Calculated results with some random noise added

crystal, system, theory, remark, result
bixbyite In2O3, first-neighbour pair formed by one Hf atom in place of a host In atom and C occupying one O site, approximate HSE06, at or just beyond a band edge in HSE06, thermodynamic charge transition level (0/-1) from the valence band 2.9 eV
zinc-blende GaP, substitutional Te on the P sublattice, approximate HSE06, the host may rearrange around Te_P(-1); at or just beyond a band edge in HSE06, energy of the +1/-1 transition above the valence band top 2.46 eV